Estimated by a model fitted to DFT

crystal & theory & remark & work of separation [J/m²] \\
\hline
ScRh3(100) on top of CaAg(001) & ML-r²SCAN+rVV10 & - & 3.05 \\
Pm-3m KNiF3(100) on P4mm BaTiO3(100) & ML-r²SCAN+rVV10 & - & 2.04 \\
TbTe(100) on top of LaS(100) & ML-r²SCAN+rVV10 & - & 1.23 \\
N-terminated antiperovskite-type Ti3AlN(001) covered by K(110) & ML-r²SCAN+rVV10 & this method has passed no lab check, and failed one on pairs that react & 0.67 \\
MgS(100) on top of LaAsTe(001) & ML-r²SCAN+rVV10 & - & 0.58 \\
delafossite-type PdCoO2(01−12) covered by Cu(001) & ML-r²SCAN+rVV10 & this method has passed no lab check, and failed one on pairs that react & 2.28 \\
NiB(111) on top of VB(010) & ML-r²SCAN+rVV10 & - & 4.78 \\
NbAu2(10-10) on top of Au(111) & ML-r²SCAN+rVV10 & - & 3.81 \\
Y5Ge3(0001) on top of Ir(100) & ML-r²SCAN+rVV10 & - & 4.4 \\
Mg(10-10) on top of TiSi2(001) (Fddd) & ML-r²SCAN+rVV10 & - & 1.72 \\
ζ-Fe2N-type W2C(111) covered by Be(0001) & ML-r²SCAN+rVV10 & this method has passed no lab check, and failed one on pairs that react & 3.17 \\
FeSi-type RhSi(110) covered by Pt3Sn(111) & ML-r²SCAN+rVV10 & this method has passed no lab check, and failed one on pairs that react & 2.92 \\
HfSi2(010) on top of hexagonal Co(10-10) & ML-r²SCAN+rVV10 & - & 4.98 \\
HfTe5(010) on top of TaS2(0001) & ML-r²SCAN+rVV10 & - & 0.27 \\
PbS(110) on top of TiS3(10-1) & ML-r²SCAN+rVV10 & - & 0.41 \\
Ta(110) on top of GaAs(111)B & ML-r²SCAN+rVV10 & this method failed a lab check: work of separation & 3.12 \\
Ag3Sn(100) on top of CsS(010) & ML-r²SCAN+rVV10 & this method failed a lab check: work of separation & 0.48 \\
TaP(101) on top of Nb2AlC(0001) & ML-r²SCAN+rVV10 & - & 4.57 \\
ZrSe3(001) on top of MgTiO3(01-12) & ML-r²SCAN+rVV10 & - & 0.4 \\
Mo(100) on top of CaO2(001) & ML-r²SCAN+rVV10 & this method failed a lab check: work of separation & 6.07 \\
Cr(110) on SiC(11−20) (4H structure) & ML-r²SCAN+rVV10 & this method failed its lab check & 3.76 \\
PtSi(100) on top of B6P(0001) & ML-r²SCAN+rVV10 & this method failed a lab check: work of separation & 3.11 \\
PtGe(101) on top of LaSeF(10-12) & ML-r²SCAN+rVV10 & this method failed a lab check: work of separation & 1.16 \\
Nb3Ge(110) on top of LaZn(110) & ML-r²SCAN+rVV10 & - & 3 \\
Au(111) on top of Y5Ge3(10-10) & ML-r²SCAN+rVV10 & - & 3.07 \\
I-42m Cu2ZnGeS4(110) on R3m RbIO3(11-20) & ML-r²SCAN+rVV10 & - & 0.5 \\
PdCoO2(0001) on top of V3Sb(110) & ML-r²SCAN+rVV10 & - & 5.91 \\
Pt3Si(10-1) on top of BiFeO3(11-20) & ML-r²SCAN+rVV10 & this method failed a lab check: work of separation & 2.12 \\
Nb4O5(100) on top of Pt2Si3(10-10) & ML-r²SCAN+rVV10 & - & 2.71 \\
Fm-3m Ca(111) on Pm-3m YbHg(110) & ML-r²SCAN+rVV10 & - & 1.4 \\
P4/mmm CuAu(001) on Pnma SrH2(100) & ML-r²SCAN+rVV10 & this method failed a lab check: work of separation & 1.68 \\
C2/m Nb2Se(001) on Fm-3m Rh(110) & ML-r²SCAN+rVV10 & - & 2.69 \\